Estimates for ideal, clean interfaces

P63/mmc NiAs(10-11) on Fm-3m Yb(110)
functional: ML-r2SCAN+rVV10
work of separation: 2.33 J/m²

orthorhombic IrGe(001) grown on tetragonal ZnP2(001)
functional: ML-r2SCAN+rVV10
remark: this method failed a lab check: work of separation
work of separation: 1.36 J/m²

NaCl-type PaN(100) grown on chalcopyrite AgAlTe2(110)
functional: ML-r2SCAN+rVV10
remark: this method failed a lab check: work of separation
work of separation: 1.28 J/m²

orthorhombic Sc2S3(001) grown on cubic CsBr(110)
functional: ML-r2SCAN+rVV10
work of separation: 0.56 J/m²